Estimated by a model fitted to DFT

{"compound": "hexagonal Nb₂GaC (0001)/orthorhombic BaPdS₂ (110) stack", "method": "surrogate r2SCAN+rVV10", "remark": "this method failed a lab check: work of separation", "work of separation [J/m²]": 3.28}
{"compound": "cubic LaSn₃ (110)/cubic Mo₃Ge (110) stack", "method": "surrogate r2SCAN+rVV10", "work of separation [J/m²]": 3.67}
{"compound": "hexagonal Hf₅Ge₃ (101̄0)/cubic Ir (100) stack", "method": "surrogate r2SCAN+rVV10", "work of separation [J/m²]": 6.06}
{"compound": "hexagonal TaSi₂ (101̄1)/tetragonal Ag₂BaGeS₄ (100) stack", "method": "surrogate r2SCAN+rVV10", "remark": "this method failed a lab check: work of separation", "work of separation [J/m²]": 1.32}
{"compound": "TiSi₂ (010) (Cmcm)/cubic LuRh₂ (111) stack", "method": "surrogate r2SCAN+rVV10", "work of separation [J/m²]": 4.87}
{"compound": "cubic MgAg (111)/hexagonal Zr (101̄0) stack", "method": "surrogate r2SCAN+rVV10", "work of separation [J/m²]": 2.54}
{"compound": "L12 PaIr₃ (100)/tetragonal SnF₄ (001) stack", "method": "surrogate r2SCAN+rVV10", "remark": "this method failed a lab check: work of separation", "work of separation [J/m²]": 1.75}
{"compound": "MAX-phase Ti₂GaN (0001)/trigonal SiTe₂ (101̄0) stack", "method": "surrogate r2SCAN+rVV10", "work of separation [J/m²]": 3.26}
{"compound": "film of CuPd (110) on Sn-ended 211 MAX-structured Zr₂SnC (0001)", "method": "surrogate r2SCAN+rVV10", "remark": "this method has passed no lab check, and failed one on pairs that react", "work of separation [J/m²]": 3.16}
{"compound": "I4/mmm MoSi2(001) on Pbca HfO2(010)", "method": "surrogate r2SCAN+rVV10", "remark": "this method failed a lab check: work of separation", "work of separation [J/m²]": 1.92}
{"compound": "P-62m Pd2Si(10-10) on Fm-3m NaI(110)", "method": "surrogate r2SCAN+rVV10", "remark": "this method failed a lab check: work of separation", "work of separation [J/m²]": 0.71}
{"compound": "rhombohedral RbTbS₂ (101̄4)/rhombohedral RbHoS₂ (101̄4) stack", "method": "surrogate r2SCAN+rVV10", "work of separation [J/m²]": 0.97}
{"compound": "rhombohedral Bi (0001)/orthorhombic SrGa₂Te₄ (110) stack", "method": "surrogate r2SCAN+rVV10", "remark": "this method failed a lab check: work of separation", "work of separation [J/m²]": 0.31}
{"compound": "Cmce P(010) on Pnma LaFeO3(100)", "method": "surrogate r2SCAN+rVV10", "work of separation [J/m²]": 0.44}
{"compound": "orthorhombic Ru₅Si₃ (110)/trigonal MgI₂ (0001) stack", "method": "surrogate r2SCAN+rVV10", "remark": "this method failed a lab check: work of separation", "work of separation [J/m²]": 0.52}
{"compound": "Pbam Ru5Si3(010) on I4/mmm NbGa3(001)", "method": "surrogate r2SCAN+rVV10", "work of separation [J/m²]": 3.78}
{"compound": "P4/nmm Ta2Se(001) on Pm-3m MgAg(100)", "method": "surrogate r2SCAN+rVV10", "work of separation [J/m²]": 0.98}
{"compound": "cubic LaH₂ (111)/trigonal Li₂ZrF₆ (101̄0) stack", "method": "surrogate r2SCAN+rVV10", "remark": "this method failed a lab check: work of separation", "work of separation [J/m²]": 0.42}
{"compound": "orthorhombic SrSn (010)/hexagonal MoSe₂ (0001) stack", "method": "surrogate r2SCAN+rVV10", "remark": "this method failed a lab check: work of separation", "work of separation [J/m²]": 0.72}
{"compound": "hexagonal Cd (0001)/orthorhombic perovskite LaCrO₃ (110) stack", "method": "surrogate r2SCAN+rVV10", "remark": "this method failed a lab check: work of separation", "work of separation [J/m²]": 0.76}
{"compound": "TiSi₂ (010) (Cmcm)/monoclinic HfSe₃ (001) stack", "method": "surrogate r2SCAN+rVV10", "remark": "this method failed a lab check: work of separation", "work of separation [J/m²]": 1.79}
{"compound": "cubic YIr₂ (110)/tetragonal NbPd₃ (101) stack", "method": "surrogate r2SCAN+rVV10", "work of separation [J/m²]": 5.07}
{"compound": "P-3m1 PtSe2(0001) on P63/mmc Tm(0001)", "method": "surrogate r2SCAN+rVV10", "work of separation [J/m²]": 2.94}
{"compound": "tetragonal Ga₂AsP (100) [zincblende (110)]/tetragonal Sm₂O₂Te (101) stack", "method": "surrogate r2SCAN+rVV10", "work of separation [J/m²]": 0.69}
{"compound": "rhombohedral Bi₂Se₃ (0001)/rhombohedral NiBr₂ (0001) stack", "method": "surrogate r2SCAN+rVV10", "work of separation [J/m²]": 0.2}
{"compound": "Pmmn CuTe(001) on P6/mmm NbB2(0001)", "method": "surrogate r2SCAN+rVV10", "work of separation [J/m²]": 2.07}
{"compound": "Pm-3m CoGa(110) on P-43m Cu3TaSe4(110)", "method": "surrogate r2SCAN+rVV10", "remark": "this method failed a lab check: work of separation", "work of separation [J/m²]": 1.01}
{"compound": "body-centered cubic W (110)/orthorhombic perovskite NaMgF₃ (001) stack", "method": "surrogate r2SCAN+rVV10", "remark": "this method failed a lab check: work of separation", "work of separation [J/m²]": 0.82}
{"compound": "P42/mnm CoGa3(001) on P63/mmc Tm(0001)", "method": "surrogate r2SCAN+rVV10", "work of separation [J/m²]": 3.39}
{"compound": "orthorhombic V₂B₃ (010)/monoclinic Ga₂O₃ (100) stack", "method": "surrogate r2SCAN+rVV10", "remark": "this method failed a lab check: work of separation", "work of separation [J/m²]": 2.72}
{"compound": "orthorhombic NbB (001)/hexagonal Be (0001) stack", "method": "surrogate r2SCAN+rVV10", "work of separation [J/m²]": 3.66}
{"compound": "orthorhombic Cu₂GeTe₃ (010)/hexagonal Re (0001) stack", "method": "surrogate r2SCAN+rVV10", "work of separation [J/m²]": 2.21}